ML estimates for materials that may not exist

TaAsS2 (P-3m1), (11-28) surface
functional: ML-DFT (r2SCAN)
work function Φ: 5.2 eV

rhombohedral Gd3ZrTiSi3 (R3, rhombohedral), (01-15) facet
functional: ML-DFT (r2SCAN)
work function Φ: 3.4 eV

triclinic W2MoTe4 (P-1, triclinic), (110) facet
functional: ML-r2SCAN+rVV10
work function Φ: 4.8 eV

tetragonal DyAgIn2 (I4/mmm, tetragonal), (100) facet
functional: ML-DFT (r2SCAN)
work function Φ: 4.0 eV

tetragonal ZrAuIr2 (P4/mmm, tetragonal), (111) facet
functional: ML-DFT (r2SCAN)
work function Φ: 4.9 eV

orthorhombic MoSc (Pmma, orthorhombic), (101) facet
functional: ML-DFT (r2SCAN)
work function Φ: 3.2 eV

orthorhombic ScPdAl2 (Cmcm, orthorhombic), (001) facet
functional: ML-DFT (r2SCAN)
work function Φ: 4.2 eV

cubic NaCd13 (Fm-3c, cubic), (100) facet
functional: ML-DFT (r2SCAN)
work function Φ: 3.7 eV